{"formula": "Hf2MgZr2ZnN2", "sg": "R3m", "xc": "ML-r2SCAN meta-GGA", "width of hyperbolic range [eV]": 0.00}
{"formula": "Ca6Ti15AlIn5Co9", "sg": "Cmc21", "xc": "ML-r2SCAN meta-GGA", "width of hyperbolic range [eV]": 0.00}
{"formula": "TiIn5GePt", "sg": "Pm", "xc": "ML-r2SCAN meta-GGA", "width of hyperbolic range [eV]": 0.00}
{"formula": "MgGa4Mn5", "sg": "R-3", "xc": "ML-r2SCAN meta-GGA", "width of hyperbolic range [eV]": 0.00}
{"formula": "Pd8NaSe4Br8", "sg": "P-4m2", "xc": "ML-r2SCAN meta-GGA", "width of hyperbolic range [eV]": 0.02}
{"formula": "Pd2Fe2Mn5Y5", "sg": "R-3m", "xc": "ML-r2SCAN meta-GGA", "width of hyperbolic range [eV]": 0.00}
{"formula": "Sr3AuSn3Bi2", "sg": "P-62m", "xc": "ML-r²SCAN+rVV10", "width of hyperbolic range [eV]": 0.00}
{"formula": "Ag3La2SnO6", "sg": "C2/m", "xc": "ML-r2SCAN meta-GGA", "width of hyperbolic range [eV]": 0.76}
{"formula": "CrGe2MoRh", "sg": "Cm", "xc": "ML-r2SCAN meta-GGA", "width of hyperbolic range [eV]": 0.00}
{"formula": "LaZrAs", "sg": "P-62m", "xc": "ML-r2SCAN meta-GGA", "width of hyperbolic range [eV]": 0.00}
{"formula": "Sn3IrSc4", "sg": "P4/mmm", "xc": "ML-r2SCAN meta-GGA", "width of hyperbolic range [eV]": 0.00}
{"formula": "Zn6Ag2Mg", "sg": "Immm", "xc": "ML-r2SCAN meta-GGA", "width of hyperbolic range [eV]": 0.00}
{"formula": "La2TiRhZn4", "sg": "Amm2", "xc": "ML-r2SCAN meta-GGA", "width of hyperbolic range [eV]": 0.00}
{"formula": "VZn2RhO8", "sg": "Cmmm", "xc": "ML-r2SCAN meta-GGA", "width of hyperbolic range [eV]": 0.00}
{"formula": "Sn3Pt12Ge", "sg": "P4/mmm", "xc": "ML-r2SCAN meta-GGA", "width of hyperbolic range [eV]": 0.00}
{"formula": "GaCa4SiN2", "sg": "P-6m2", "xc": "ML-r2SCAN meta-GGA", "width of hyperbolic range [eV]": 0.97}